{"formula": "a-La0.9Nd0.1Te1.5 on 4H-SiC", "xc": "ML-r2SCAN with hybrid band edges", "remark": "a learned potential made the glass; this method failed a lab check; 4f levels left out", "electron tunneling barrier [eV]": 0.10}
{"formula": "a-Ta0.6Dy0.4O2.1 on 1L WSe2", "xc": "ML-r2SCAN with hybrid band edges", "remark": "a learned potential made the glass; this method failed a lab check; 4f levels left out", "electron tunneling barrier [eV]": 1.12}
{"formula": "amorphous In0.8Ga0.2O1.5 on AlGaAs2", "xc": "ML-r2SCAN with hybrid band edges", "remark": "a learned potential made the glass; this method failed a lab check", "electron tunneling barrier [eV]": -1.73}
{"formula": "a-In0.6Zn0.4O1.3 on 1L WSe2", "xc": "ML-r2SCAN with hybrid band edges", "remark": "a learned potential made the glass; this method failed a lab check", "electron tunneling barrier [eV]": -1.31}
{"formula": "a-Be0.6P0.4O1.03N0.11 on GaN", "xc": "ML-r2SCAN with hybrid band edges", "remark": "a learned potential made the glass; this method failed a lab check", "electron tunneling barrier [eV]": 3.81}
{"formula": "amorphous Si0.9P0.1O2.05 on SiGe", "xc": "ML-r2SCAN with hybrid band edges", "remark": "a learned potential made the glass; this method failed a lab check", "electron tunneling barrier [eV]": 3.64}
{"formula": "amorphous Ba2Ta2O7 on monolayer WSe2", "xc": "ML-r2SCAN with hybrid band edges", "remark": "a learned potential made the glass; this method failed a lab check", "electron tunneling barrier [eV]": 2.54}
{"formula": "a-SiO1.22N0.52 on GaN", "xc": "ML-r2SCAN with hybrid band edges", "remark": "a learned potential made the glass; this method failed a lab check", "electron tunneling barrier [eV]": 3.37}
{"formula": "a-Nd0.6Si0.4O1.7 on 4H-SiC", "xc": "ML-r2SCAN with hybrid band edges", "remark": "a learned potential made the glass; this method failed a lab check; 4f levels left out", "electron tunneling barrier [eV]": 1.36}
{"formula": "a-Hf0.8Sr0.2O1.31N0.33 on GaN", "xc": "ML-r2SCAN with hybrid band edges", "remark": "a learned potential made the glass; this method failed a lab check", "electron tunneling barrier [eV]": 1.62}
{"formula": "amorphous Sn0.6Ga0.4O1.8 on Si", "xc": "ML-r2SCAN with hybrid band edges", "remark": "a learned potential made the glass; this method failed a lab check", "electron tunneling barrier [eV]": -1.26}
{"formula": "a-Ca0.6Ga0.4O1.2 on Ga2AsP", "xc": "ML-r2SCAN with hybrid band edges", "remark": "a learned potential made the glass; this method failed a lab check", "electron tunneling barrier [eV]": 0.69}